Surrogate-model predictions for materials that may not exist:

At the ML-DFT (r2SCAN) level, Cr12Ga2Zn3S24 [I-4m2] (remark: without LO-TO splitting) shows a maximum zone-center phonon frequency (no LO-TO splitting) of 400 cm-1. According to ML-DFT (r2SCAN), silver dissolved at low concentration in Ir [Fm-3m] has a heat of solution with respect to the pure elemental solute of 1.61 eV.